Values estimated by a neural network for possibly hypothetical materials (not calculations).

We ran ML-r2SCAN+rVV10 on tetragonal BiCa$_{2}$Ba$_{2}$SbO in I4mm, no. 107 (absolute temperature 300 K) and found that its κ-weighted median phonon speed is 1.98 km/s.